ML estimates for materials that may not exist (not first-principles results)

1. Sn4Zr3GeO12 (P41212): ML-r²SCAN+rVV10 average electron effective mass 0.97 mₑ
2. YCrO3 (Pnma): ML-r²SCAN+rVV10 average electron effective mass 1.40 mₑ